Neural-network predictions for known or invented materials.

crystal	space group	system	theory	surface energy [J/m2]
Y2GeS	I41/amd	(001) surface	ML-r2SCAN+rVV10	0.93
LaAl7Zn16GaNi7	I4/mmm	(105) surface	ML-DFT (r2SCAN)	1.34
CdAl2ZrAs4	I-4	(121) surface	ML-DFT (r2SCAN)	0.75
Nb2V5Mo4	P-1	(104) surface	ML-DFT (r2SCAN)	2.68
ZnNi3Al6Si2	P4/mmm	(112) surface	ML-DFT (r2SCAN)	1.23
LiSc3In4Ru6Pt4	P3m1	(01-17) surface	ML-DFT (r2SCAN)	1.80
Li15In10Pt6Rh9	Fm-3m	(111) surface	ML-r2SCAN+rVV10	1.33
Sc3FeC4	Immm	(001) surface	ML-DFT (r2SCAN)	1.96
Cr5Pd2	R-3m	(0001) surface	ML-DFT (r2SCAN)	1.51
K2GeAs2	Ibam	(110) surface	ML-r2SCAN+rVV10	0.32
Y3Rh4Cd	R-3m	(11-23) surface	ML-DFT (PBEsol)	1.61
NaBiSe2	Fd-3m	(111) surface	ML-DFT (r2SCAN)	0.40
Al4GeSb2Te	I-4	(112) surface	ML-r2SCAN+rVV10	0.81
MgAl2Te4	Pc	(010) surface	ML-DFT (r2SCAN)	0.37
MnC6CoInPt	P2/m	(013) surface	ML-DFT (r2SCAN)	0.94
Ba8Zn8O19	Cm	(010) surface	ML-DFT (r2SCAN)	0.86